Machine-learning estimates, not calculations

{"formula": "Pnma CoB(110) on P4/mmm CoPt(001)", "xc": "ML-r²SCAN+rVV10", "work of separation [J/m²]": 4.27}
{"formula": "Os(10-11) on a NdPt2(110) substrate", "xc": "ML-r²SCAN+rVV10", "work of separation [J/m²]": 4.1}
{"formula": "Pm-3m TbHg(111) on Pm-3m ZrRu(110)", "xc": "ML-r²SCAN+rVV10", "work of separation [J/m²]": 2.96}
{"formula": "Mo5Si3(100) on a LaP(100) substrate", "xc": "ML-r²SCAN+rVV10", "remark": "this method failed a lab check: work of separation", "work of separation [J/m²]": 2.52}
{"formula": "Os(10-10) on a SrZnO2(001) substrate", "xc": "ML-r²SCAN+rVV10", "remark": "this method failed a lab check: work of separation", "work of separation [J/m²]": 1.99}
{"formula": "Pd2Si(10-10) on a V3B4(112) substrate", "xc": "ML-r²SCAN+rVV10", "work of separation [J/m²]": 3.17}
{"formula": "LiPb(10-11) on a Sr3P2O8(01-12) substrate", "xc": "ML-r²SCAN+rVV10", "remark": "this method failed a lab check: work of separation", "work of separation [J/m²]": 1.03}
{"formula": "Pm-3m NiAl(111) on Pnma Ru4Si3(001)", "xc": "ML-r²SCAN+rVV10", "work of separation [J/m²]": 3.59}
{"formula": "Mo3B2(110) on a SrMg2Sb2(0001) substrate", "xc": "ML-r²SCAN+rVV10", "remark": "this method failed a lab check: work of separation", "work of separation [J/m²]": 1.89}
{"formula": "TiIr3(110) on a ScPt3(100) substrate", "xc": "ML-r²SCAN+rVV10", "work of separation [J/m²]": 4.87}
{"formula": "Fe2B(101) on a CaF2(111) substrate", "xc": "ML-r²SCAN+rVV10", "remark": "this method failed a lab check: work of separation", "work of separation [J/m²]": 0.73}
{"formula": "Dy(10-11) on a Ti5Si3(0001) substrate", "xc": "ML-r²SCAN+rVV10", "work of separation [J/m²]": 2.81}
{"formula": "CuS(0001) on an In(001) substrate", "xc": "ML-r²SCAN+rVV10", "work of separation [J/m²]": 1.05}
{"formula": "La2Hf2O7(110) on a LaGaO3(001) substrate", "xc": "ML-r²SCAN+rVV10", "work of separation [J/m²]": 1.11}
{"formula": "LaCu2(10-11) on an AuSn(10-10) substrate", "xc": "ML-r²SCAN+rVV10", "work of separation [J/m²]": 2.21}
{"formula": "ErMg(111) on a TaC(100) substrate", "xc": "ML-r²SCAN+rVV10", "work of separation [J/m²]": 2.48}
{"formula": "Fm-3m NdTe(100) on R-3m NaYS2(10-14)", "xc": "ML-r²SCAN+rVV10", "remark": "this method failed a lab check: work of separation", "work of separation [J/m²]": 0.49}
{"formula": "PtSi(101) on a fcc Co(111) substrate", "xc": "ML-r²SCAN+rVV10", "work of separation [J/m²]": 3.65}
{"formula": "Im-3m Li(110) on Pca21 HfO2(100)", "xc": "ML-r²SCAN+rVV10", "remark": "this method failed a lab check: work of separation", "work of separation [J/m²]": 1.43}
{"formula": "V3Sb(100) on a cubic PbTiO3(100) substrate", "xc": "ML-r²SCAN+rVV10", "remark": "this method failed a lab check: work of separation", "work of separation [J/m²]": 2.54}
{"formula": "Ni2B(101) on a LuVO4(110) substrate", "xc": "ML-r²SCAN+rVV10", "remark": "this method failed a lab check: work of separation", "work of separation [J/m²]": 1.09}
{"formula": "Si(100) on a rhombohedral LaAlO3(01-12) substrate", "xc": "ML-r²SCAN+rVV10", "work of separation [J/m²]": 2.5}
{"formula": "Ti3Al(20-21) on a Ni(111) substrate", "xc": "ML-r²SCAN+rVV10", "work of separation [J/m²]": 5.03}
{"formula": "Ta5Ge3(110) on a SrH2(100) substrate", "xc": "ML-r²SCAN+rVV10", "remark": "this method failed a lab check: work of separation", "work of separation [J/m²]": 2.06}